{"compound": "Y2IrSb", "space_group": "P4/mmm", "method": "ML-r²SCAN", "RMS Fermi velocity [×10⁵ m/s]": 6.58}